| Crystal | Symmetry | Theory | Hole mass [m_e] |
|---|---|---|---|
| Li₂Mn₃Cl₈ | P1̄ | ML-r2SCAN+U | 6.5 |